Estimated by a model fitted to DFT

Calculations on C diffusing interstitially in bixbyite In2O3 (q=-2) with surrogate r2SCAN meta-GGA yield a migration barrier of 2.09 eV.
Calculations on a pair made of Hf at the Zr position and W at the Zr position in monoclinic ZrO2 in P21/c with ML-HSE06 hybrid DFT yield a binding energy of the complex (isolated defects minus complex) for Fermi level at the host's own trapped hole's level of 0.05 eV.
With surrogate HSE06 hybrid DFT, we obtain for a pair made of a missing Zr atom and a Mn interstitial in monoclinic HfZrO4 in Pc (an ordered alloy) a binding energy of the complex (isolated defects minus complex) for v_Zr⁻¹ + Mn_i⁺⁴ ⇌ (v_Zr-Mn_i)⁺³ of 4.56 eV.
Calculations on a pair made of W at the In position and a Li interstitial in monoclinic InGaZnO4 in P2/m (an ordered alloy) with ML-estimated HSE06 hybrid DFT yield a binding energy of the complex (isolated defects minus complex) for W_In⁺³ + Li_i⁺¹ ⇌ (W_In-Li_i)⁺⁴ of -0.85 eV.
With ML-estimated HSE06 hybrid DFT, we obtain for a pair made of Ti at the Hf position and W at the Hf position in monoclinic HfO2 in P21/c (remark: shallow levels aren't counted) a (-1/-2) thermodynamic transition level above the valence band edge of 5.08 eV.
With ML-HSE06 hybrid DFT, we obtain for a pair made of a native C interstitial and a Li interstitial in cubic C in Fd-3m a binding energy of the complex (isolated defects minus complex) for C_i⁻¹ + Li_i⁰ ⇌ (C_i-Li_i)⁻¹ of 5.38 eV.
With surrogate HSE06 hybrid DFT, we obtain for S on As's site next to interstitial C in zinc-blende GaAs in F-43m (remark: shallow levels aren't counted) a (+1/0) thermodynamic transition level above the valence band edge of 0.65 eV.
Calculations on a pair made of In at the C position and a Cl interstitial in 4H-SiC with ML-predicted HSE06 hybrid DFT (remark: shallow levels aren't counted) yield a (0/-2) thermodynamic transition level above the valence band edge of 2.9 eV.
With ML-predicted HSE06 hybrid DFT, we obtain for C on O's site next to S on O's site in theta-Al2O3 in C2/m a binding energy of the complex (isolated defects minus complex) for neutral defects of 0.89 eV.
Calculations on a pair made of Ta at the Al position and a missing Al atom in rhombohedral perovskite LaAlO3 with estimated HSE06 hybrid DFT (remark: shallow levels aren't counted) yield a (+3/+2) thermodynamic transition level above the valence band edge of 0.36 eV.
With surrogate HSE06 hybrid DFT, we obtain for Si on N's site next to interstitial F in wurtzite GaN in P63mc (remark: shallow levels aren't counted) a (+5/+4) thermodynamic transition level above the valence band edge of 0.05 eV.
Calculations on a pair made of Cl at the Se position and Te at the Se position in ZnSe with ML-estimated HSE06 hybrid DFT yield a binding energy of the complex (isolated defects minus complex) for Cl_Se⁺¹ + Te_Se⁰ ⇌ (Cl_Se-Te_Se)⁺¹ of 0.11 eV.